Estimates, from a fitted model

Columns: ML-estimated Debye temperature [kelvins]; ML-estimated average atomic volume [Å^3]
YV2Ga4 410 16.41
NaCu3Nb4S12 290 19.27
YbAl5.76Cu6.24 410 14.56
LaNi₂Ge₁.₁P₀.₉ 370 16.40
BaSnN₂ 310 18.14
HfBiSe 210 24.4
Cs₀.₉₀₂₅Tl₀.₀₄₇₅Ni₁.₈₆Se₂ 160 23.9
NiVS₃ 330 15.87
NbWO₄ 500 11.46
Be₃Mo₂W₂Se₁₁ 260 20.1
Cs24Sn136 160 33.3
NbHgSi 320 17.25
Na₄TmHSe₃ 240 22.4
V₃GeN₀.₉₂Si₀.₀₈ (Cmcm, #63) 470 12.06
Tm₃Al₂FeCo₂ 290 18.01
K₅P₃Si (P2₁/c, #14) 240 29.1
Si₄Re₂Te₈ 180 27.6
Ca₀.₅₇Sr₀.₄₃Pd₃P 230 17.12
bromine chloride (BrCl) 130 30.6
V0.63Ta0.37 290 15.43
Rh₁₅Ir₂O₁₅ (Pm-3m, #221) 360 11.21
Sc₂Nb₁₂Si₅Ir₅ 360 16.24
Cu₀.₀₄Li₀.₀₁ZrTe₃ (P2₁/m, #11) 180 28.9
Sr₂CdSb₂ 210 33.1